# Neural-network predictions for materials that may not exist (not calculations)

formula  symmetry  theory  refractive index in the long-wavelength limit
Zr$_{2}$V$_{2}$O$_{12}$S  Ccc2, #37  ML-r2SCAN shifted to the HSE06 gap  1.89
BiTeS  C2/m, #12  ML-r2SCAN+rVV10 shifted to the HSE06 gap  4.01